Surrogate-model predictions

crystal, symmetry, system, method, result
alpha-quartz SiO2, P3221, pair made of interstitial vanadium and interstitial Cu, surrogate HSE06, "pairing energy (neutral defects, positive if bound) 2.79 eV"
zinc-blende ZnSe, F-43m, pair made of a substitutional Lu impurity at the Zn site and a substitutional La impurity at the Zn site, surrogate HSE06, "pairing energy ((La_Zn–Lu_Zn)^{••} from La_Zn^{•} + Lu_Zn^{•}, positive if bound) -0.28 eV"
bixbyite In2O3, Ia-3, Ca on In's site next to S on O's site, surrogate HSE06, "pairing energy (neutral defects, positive if bound) 1.19 eV"
alpha-SnO, P4/nmm, Be on Sn's site next to Lu on Sn's site, ML-estimated HSE06, "pairing energy ((Be_Sn–Lu_Sn)′ from Be_Sn^{×} + Lu_Sn′, positive if bound) 0.3 eV"
2H-WSe2, -, pair made of a substitutional Sn impurity at the W site and a substitutional Mn impurity at the W site, ML-predicted HSE06, "pairing energy (neutral defects, positive if bound) 0.67 eV"
wurtzite ZnO, -, pair made of interstitial Li and interstitial Fe, surrogate HSE06, "pairing energy ((Fe_i–Li_i)^{••} from Fe_i^{•} + Li_i^{•}, positive if bound) -0.38 eV"
MgO, Fm-3m, pair made of a substitutional Mn impurity at the Mg site and a substitutional Br impurity at the O site, ML-estimated HSE06, "pairing energy (neutral defects, positive if bound) 2.04 eV"
2H-MoS2, P63/mmc, Re on Mo's site next to interstitial Mn, ML-predicted HSE06, "pairing energy (neutral defects, positive if bound) 0.54 eV"
monoclinic ZrO2, P21/c, pair made of a Zr-on-O antisite and a substitutional Ti impurity at the Zr site, ML-HSE06, "pairing energy ((Ti_Zr–Zr_O)^{••••••} from Ti_Zr^{×} + Zr_O^{••••••}, positive if bound) 1.14 eV"
zinc-blende InP, -, pair made of interstitial Li and a substitutional O impurity at the P site, ML-predicted HSE06, "pairing energy ((O_P–Li_i)^{×} from O_P^{×} + Li_i^{•} + e⁻, positive if bound) 0.58 eV"
zinc-blende AlAs, -, pair made of interstitial Cu and a substitutional Ga impurity at the Al site, ML-estimated HSE06, "pairing energy (E_F = E_v + E_g/2, positive if bound) 0.1 eV"
diamond cubic Si, Fd-3m, pair made of interstitial Be and a substitutional Sn impurity, surrogate HSE06, "pairing energy (E_F = E_v + E_g/2, positive if bound) 0.24 eV"